crystal	symmetry	system	functional	remark	result
hexagonal NbN(10-10)/rhombohedral GeTe(11-20) junction, coincidence cell 2	-	-	ML-r2SCAN+rVV10	this method failed a lab check	work of separation (WoS) 0.59 J/m²
triclinic YC4H4O4·4H2O	P-1	-	ML-r2SCAN+U+rVV10	-	hole effective mass m_p* 10.8 m₀
cubic samarium dihydride	Fm-3m	neutral vacant Sm site, Sm-rich	ML-r²SCAN	-	formation energy E_f 3.67 eV
orthorhombic GaZn4Rb7N6(101)	Pnnm	-	ML-r²SCAN	-	specific surface energy 0.35 J/m²
cubic Au3Co	Pm-3m	-	ML-r²SCAN	-	modulus of rigidity (G) 31.9 GPa
cubic technetium(III) fluoride	Fd-3m	-	ML-HSE06	-	high-frequency dielectric constant 3.09
tetragonal Cu3Sr2O4Cl2	I4/mmm	-	ML-PBEsol+U	-	high-frequency dielectric constant 4.83
In0.5625Al0.4375As0.625P0.375/In0.6875Ga0.3125As, (001) orientation, at the in-plane lattice constant of In0.375Al0.625Sb	-	-	ML-HSE06 with spin–orbit coupling	this method failed a lab check	VBO (In0.5625Al0.4375As0.625P0.375 relative to In0.6875Ga0.3125As) -0.24 eV
monoclinic Mn4NdTb3Ba2O14	C2	pair of Mn_Nd and Nd_Mn antisite defects, charge: 0	ML-r2SCAN+U	-	energy required to interchange two atoms on nearby lattice sites 2.90 eV
K2GeTe3	Cmce	-	ML-r2SCAN+rVV10	-	hole effective mass m_p* 0.97 m₀
melt-quenched amorphous Al24.1La21.4O27.3N27.3	-	-	ML-r²SCAN	a learned potential made the glass	dielectric constant κ (static) 19.9
monoclinic Ir4Si5(001) contact on cubic CsHgF3(100)	-	-	ML-r2SCAN+rVV10 with HSE06 band edges	this method failed a lab check	n-type SBH -0.10 eV